Values estimated by a neural network for known or invented materials (not simulated directly):

Task: estimate the ML-r2SCAN meta-GGA result for a film of MoOs on amorphous ZrO2 (remark: a learned potential made the glass).
Answer: unrelaxed work of adhesion 2.97 J m-2

Task: estimate the ML-r2SCAN meta-GGA result for Ti45Ge16 (space group C2/m).
Answer: E_form -0.49 eV/atom